Estimates, from a fitted model

Columns: ML-estimated highest optical mode frequency [cm^-1]; ML-estimated Young's modulus [GPa]; ML-estimated formation enthalpy [eV/atom]
WI2Cl6: 431, 17, -0.70
InSbF₈: 732, 55, -2.4
CdI (Fm3̄m, #225): 104, 24, -0.54
Tm2GaSi2: 380, 140, -0.74
YAlZn: 287, 130, -0.53
Mg₀.₁Ca₀.₉S: 301, 100, -2.4
CsNbTe₃: 239, 27, -0.75
K₂Ca(TiO₃)₂: 822, 120, -3.0